Approximate values from a learned model for materials that may not exist:

formula, space group, method, ordinary-ray index of refraction at a wavelength of 589 nm
Cs2FrRuOF5, I4mm, ML-r2SCAN shifted to the HSE06 gap, 1.63
RbScW2O8, "R3, #146", ML-r2SCAN shifted to the HSE06 gap, 1.99
Na3HSe2, "R-3m, #166", ML-r2SCAN shifted to the HSE06 gap, 1.99
La3BeInS7, P63, ML-r2SCAN shifted to the HSE06 gap, 2.68
TbAlAg4O8, "I4_1/a, #88", ML-r2SCAN shifted to the HSE06 gap, 2.98
CsK2OsO4, I-4m2, ML-r2SCAN shifted to the HSE06 gap, 2.01
Tl3NbTe3S, "R3m, #160", ML-r2SCAN+rVV10 shifted to the HSE06 gap, 4.01
Sr4LaCu3SbO11, "R-3, #148", ML-r2SCAN shifted to the HSE06 gap, 2.09
CdSeF6, "R-3, #148", ML-r2SCAN shifted to the HSE06 gap, 1.70
GdBN2, "P4/mmm, #123", ML-r2SCAN shifted to the HSE06 gap, 2.67
K3EuSb2S6, "P-3m1, #164", ML-r2SCAN shifted to the HSE06 gap, 2.46
U2Nb2InNiP2O16, "P-3m1, #164", ML-r2SCAN+U shifted to the HSE06 gap, 2.07